We used a machine-learned model to estimate what the named method would give for every value below; these are not calculations or measurements. Some random noise has been added.

For reference, the ML-estimated r2SCAN dopant segregation energy (positive if the dopant prefers the semiconductor interior to every interface site) for Re on Si(111) with a single Cr interstitial at the interface (remark: an idealized interface) is -2.2 eV.
The defect-pair binding energy obtained with ML-estimated HSE06 for F on a host lattice site directly beside Cu on a host lattice site in Ge (Fd-3m) (remark: all defects neutral) is 1.40 eV.
Modelling Mo at an interstitial site at the buried interface of IrO2 (rutile type)-covered Si(111) (remark: an idealized interface) with ML-estimated r2SCAN, one finds that the dopant segregation energy (positive if the dopant prefers the semiconductor interior to every interface site) is -2.50 eV.
With the ML-estimated r2SCAN+rVV10 functional, the work of adhesion (energy per area to part the interface into relaxed surfaces, leaving the impurity where the energy is lower) for a layer of W(110) on a substrate of B-ended aluminium diboride-type HfB2(0001) with H at a dose of 4.7e14 cm^-2 sandwiched between them (remark: this method has passed no lab check, and failed one on pairs that react) works out to about 4.6 J/m².
In this work, the interfacial work of separation for Pd-ended PdCoO2(0001) (delafossite structure) coated with Mo(110), with O at a coverage of 2/3 ML at the boundary (remark: not checked against measurements) at the ML-estimated r2SCAN level is 1.8 J/m2.
In this work, the relaxed interfacial work of separation for an interface holding 3.0 atoms of F per square nanometre between Tl(0001) and TaC(001) (rock salt structure) (remark: this method has passed no lab check, and failed one on pairs that react) at the ML-estimated r2SCAN+rVV10 level is 0.77 J/m².
For the Zr-on-Ge substitution and substitutional Br on the Ge site on neighbouring sites in SiGe (F-43m), the ML-estimated HSE06 binding energy (drop in energy from two distant neutral defects to one neutral pair) is about 1.3 eV.
Here the work of separation after relaxation for an overlayer of In(101) on TiSi-ended Mn5Si3-type Ti5Si3(0001) with F impurities at 2.8e14 cm⁻² at the buried interface (remark: not checked against measurements) is given by ML-estimated r2SCAN as 1.0 J/m².
For the H_i defect at the ScNiSi/Si(001) interface (remark: an idealized interface), we find the ML-estimated r2SCAN interfacial dopant segregation energy to be -0.59 eV.
We consider Cu at an interstitial site at the interface of Si3Ge(001) with an overlayer of amorphous Ga2O3 (remark: an idealized interface; a learned potential made the glass), for which the ML-estimated r2SCAN solute segregation energy (energy with the dopant at its preferred interface site less that with it in the semiconductor) is -1.4 eV.
Applied to the Ti(0001)/rock salt-type HfC(001) interface with 1/4 ML of S (remark: this method has passed no lab check, and failed one on pairs that react), ML-estimated r2SCAN+rVV10 gives the work of separation (relaxed separated slabs minus the joined interface, per unit area, with the impurity on its preferred side) as 2.58 J/m².
The ML-estimated r2SCAN segregation energy (final minus initial energy as the dopant leaves the semiconductor interior for the best interface site) for PtSn4 on Si(110) with a single Nb interstitial at the interface (remark: an idealized interface) is -1.5 eV.
For Ba(110)/N-ended Ti3AlN(001) (antiperovskite structure) with 1.00 ML of Al between film and substrate (remark: this method has passed no lab check, and failed one on pairs that react), the film-substrate work of separation (including relaxation, with the impurity remaining on the surface where it is more stable) at the ML-estimated r2SCAN+rVV10 level of theory is 2.0 J/m2.
For the Ru interstitial directly beside As occupying one O site in Cu2O, we find the ML-estimated HSE06 complex binding energy (sum of the two neutral formation energies minus that of the neutral pair) to be about 2.2 eV.
The interfacial dopant segregation energy obtained with ML-estimated r2SCAN for the As-on-Si substitution sitting between the Ni3Ge film and the SiGe(001) surface (remark: an idealized interface) is -0.87 eV.
Question: For Cu3Au(111) bonded to Co-ended CoSi(111) (FeSi structure) with N at 3.0 atoms per nm² in between (remark: this method has passed no lab check, and failed one on pairs that react), what is the interfacial work of separation in ML-estimated r2SCAN+rVV10? Answer: about 2.06 J/m2.
In the case of Al3Sc(111)/TiSi(001) (FeB structure) with 9.2e14 atoms/cm² of Cl between film and substrate (remark: not checked against measurements), the relaxed interfacial work of separation from ML-estimated r2SCAN is 0.5 J/m².
Turning to a defect pair in fluorite CaF2 with the H-on-F substitution next to Hf at a site normally held by Ca, the ML-estimated HSE06 pair dissociation energy (energy needed to split the neutral pair into isolated neutral defects) amounts to 3.5 eV.
